Surrogate-model predictions

formula  functional  remark  ideal work of separation [J/m2]
Sr(10-11) on a ZnCN2(110) substrate  ML-r²SCAN+rVV10  this method failed a lab check: work of separation  1.12
Os(0001) on a BeO(0001)B substrate  ML-r²SCAN+rVV10  this method failed a lab check: work of separation  1.77
MgPd(111) on a NaYS2(0001) substrate  ML-r²SCAN+rVV10  this method failed a lab check: work of separation  0.84
InN(10-10) on a CsPbCl3(100) substrate  ML-r²SCAN+rVV10  -  1.12